A fitted model's guesses for materials that may not exist

* bcc tantalum, dilute-limit In incorporation: ML-r2SCAN solution energy relative to the elemental solute 0.12 eV
* amorphous Co80Sc20: ML-r2SCAN (remark: a learned potential made the glass; the modulus is about 15% above a fully relaxed glass's) modulus of elasticity 121 GPa
* Sn₃N₂Br₂ [C2/c, No. 15]: ML-r²SCAN+rVV10 m_h* 0.77 mₑ
* YTcIn₂ [Cmcm, No. 63], (0 1 0) surface: ML-RPBE DFT-RPBE adsorption energy E_ads of H -0.18 eV
* ReAs₂O₇ [Pa3̄, No. 205]: ML-r²SCAN+U average electron effective mass 3.5 mₑ
* OsNi₂Pt [P4₂/mmc, No. 131], (1 1 2) surface: ML-r2SCAN work function φ 5.24 eV
* copper vanadium selenide (110)/Pb₂OClF(010) interface: ML-r²SCAN+rVV10 with HSE06 band edges valence band offset of Cu₃VSe₄ with respect to Pb₂OClF 2.15 eV
* tantalum disulfide (0001) contact on lutetium oxide (110): ML-r²SCAN+rVV10 with HSE06 band edges (remark: this method failed a lab check) n-type Schottky barrier 4.43 eV
* Sc₃Ti/zirconia: ML-r2SCAN (remark: a learned potential made the glass; this method failed a lab check) Φ_m,eff 3.60 eV
* titanium disulfide–tin selenide monolayer interface: ML-r²SCAN+rVV10 with HSE06 band edges (remark: this method failed a lab check) n-type Schottky barrier 1.56 eV
* N₄H₈BNaO₄ [C2/c, No. 15]: ML-HSE06 ion-clamped dielectric constant 2.28
* Pt2Al2O7 [C2/m], (310) surface: ML-r2SCAN ionization potential (IP) 6.54 eV
* Cr₂PS [P6₃/mmc, No. 194], (213̄0) surface: ML-r2SCAN energy of oxygen adsorption with the regularized-restored SCAN (r²SCAN) functional -0.68 eV
* Pt₃CuAl₄ [P4/mmm, No. 123], (1 1 3) surface: ML-r2SCAN surface energy per unit area 1.38 J m-2
* CsSiAsTe [P63mc]: ML-r²SCAN+rVV10 κ_L (avg., isotopically pure, 300 K, r2SCAN-BTE) 1.04 W/m·K
* Au [Fm-3m], dilute Ti solute: ML-r2SCAN solution energy relative to the elemental solute -1.16 eV